A fitted model's guesses

| Compound | Space group | Case | Method | Remark | Result |
|---|---|---|---|---|---|
| monoclinic Sc3ZnP3H6O16 | P21 | - | ML-evGW0 | - | estimated band-gap energy 8.89 eV |
| Ta35MoO18 | Cm | (10-1) surface | ML-r²SCAN | - | surface energy γ 2.28 J/m² |
| Cs2MgSnTe4 | C2/c | - | ML-r2SCAN+rVV10 | - | G 6.2 GPa |
| crystalline NbTaN2/a-ZrO2 interface, with 2 interfacial O atoms per nm² | - | - | ML-r²SCAN | a learned potential made the glass; this method failed a lab check | effective gate work function φm,eff 4.03 eV |
| a-Bi2O3-Sc2O3-Nb2O5 (molar ratio 52:33:15) | - | - | ML-r2SCAN+rVV10 | a learned potential made the glass | formation energy E_f -2.39 eV atom⁻¹ |
| trigonal Cd2SnGeAs3P | P31 | - | ML-r2SCAN+rVV10 | - | electron effective mass m* 0.053 m0 |
| CaGeS3 in bilayer form | - | - | ML-r2SCAN+rVV10 | this method failed a lab check | reversible work of separation per unit interface area 0.255 J/m² |
| In0.0625Ga0.9375As0.75P0.25/Al0.3125Ga0.6875As0.8125Sb0.1875 heterojunction (substrate: AlAs0.75P0.25(001)) | - | - | ML-HSE06 with spin–orbit coupling | this method failed a lab check | CBO (Al0.3125Ga0.6875As0.8125Sb0.1875 relative to In0.0625Ga0.9375As0.75P0.25) 0.19 eV |
| TiCo2Ga contact on F-terminated diamond (111) | - | - | ML-r²SCAN | - | interfacial energy σ -3.86 J/m² |
| hexagonal Cs2F | P63/mmc | - | ML-HSE | - | estimated band-gap energy 0.00 eV |
| amorphous ScTaS4 on monolayer MoS2 | - | - | ML-r2SCAN with hybrid band edges | a learned potential made the glass; this method failed a lab check | electron tunneling barrier 0.96 eV |
| MgZr4Pd5 | P4/mmm | - | ML-r²SCAN | - | estimated band-gap energy 0.00 eV |
| CdNbO3Br | Pnma | - | ML-r2SCAN+rVV10, averaged at 300 K | - | ⟨mh*⟩ 4.0 m0 |
| a-SiO2/a-HfO2 (oxide layer: 75% Sm + 25% Tl) | - | - | ML-r²SCAN | a learned potential made the glass; this method failed a lab check; the HfO2 is largely crystalline | ΔVt -0.670 V |
| orthorhombic LiCuPtO4(011) | Imma | - | ML-RPBE | - | Ead of O using RPBE 2.53 eV |
| triclinic AlIn2GaP4 | P-1 | - | ML-r²SCAN | - | optical dielectric constant calculated with r2SCAN 9.0 |
| Pm-3m ErMg(100) on F-43m BP(110) | - | - | ML-r2SCAN+rVV10 with HSE06 band edges | this method failed a lab check; 4f levels left out | barrier height ΦBn 1.25 eV |
| a-SiO2-Nb2O5-ZrO2-Bi2O3 (molar ratio 50.3:16.6:27:6.1) | - | - | ML-r2SCAN+rVV10 | a learned potential made the glass | formation energy E_f -2.94 eV atom⁻¹ |
| Y3IrAu2In3 | P-62m | (11-20) surface | ML-r²SCAN | - | vacuum work function 3.75 eV |
| amorphous Ge56La24Si20 oxide | - | - | ML-r2SCAN+rVV10 | a learned potential made the glass | E-modulus 67 GPa |
| rhombohedral ZnNi3O4 | R-3m | - | ML-r2SCAN+U | - | estimated band-gap energy 2.79 eV |
| triclinic ScZnFeO4 | P-1 | - | ML-r²SCAN | - | average lattice thermal conductivity κL at 300 K without isotope scattering (Boltzmann transport equation, r2SCAN) 13.3 W/mK |
| In in Co at 550 K | - | - | ML-r²SCAN | - | segregation free energy at grain boundaries (ΔF_seg) -0.68 eV |
| monoclinic BaAu2(SO4)4 | C2/m | - | ML-HSE | - | optical dielectric constant 2.82 |